Machine-learning estimates, not calculations

* Ir(001) on an YF3(001) substrate: ML-predicted r2SCAN+rVV10 (remark: this method failed a lab check: a work of adhesion's change between two substrates) separation work 0.89 J/m^2
* Fd-3m YIr2(110) on Pna21 LiB3O5(100): ML-predicted r2SCAN+rVV10 (remark: this method failed a lab check: work of separation) ideal work of separation (W_sep) 1.58 J/m^2
* Nb3Se4(10-10)/AgCl(100): ML-predicted r2SCAN+rVV10 (remark: this method failed a lab check: work of separation) ideal work of separation (W_sep) 1.03 J/m^2
* MgBr2(0001)/CeO2(111): ML-predicted r2SCAN+rVV10 ideal work of separation (W_sep) 0.34 J/m^2